Estimates for ideal, clean interfaces

estimated r2SCAN+rVV10 predicts that TaN (11-20) [P-62m] deposited on Nb (110) has a work of interfacial separation of 4.6 J m⁻².
estimated r2SCAN+rVV10 predicts that TiTc (100) deposited on LaSe (100) has a work of interfacial separation of 2.4 J m⁻².
estimated r2SCAN+rVV10 gives I4/mmm TiH2(101) on Fm-3m DyH2(111) a work of interfacial separation of 1.7 J m⁻².
estimated r2SCAN+rVV10 gives P21/m TaSe3(001) on R3m Sb2TeSe2(0001) (remark: this method failed a lab check: work of separation) a work of interfacial separation of 0.3 J m⁻².
estimated r2SCAN+rVV10 predicts that PrOBr (001) deposited on LaSF (001) has a work of interfacial separation of 0.7 J m⁻².
estimated r2SCAN+rVV10 gives Al (111) deposited on V2C (010) a work of interfacial separation of 3.5 J m⁻².
estimated r2SCAN+rVV10 gives Ni3C (10-14) deposited on Sc5Si3 (10-10) a work of interfacial separation of 4.3 J m⁻².
estimated r2SCAN+rVV10 predicts that Mo2GaC (0001) deposited on GeSe (001) (remark: this method failed a lab check: work of separation) has a work of interfacial separation of 2.9 J m⁻².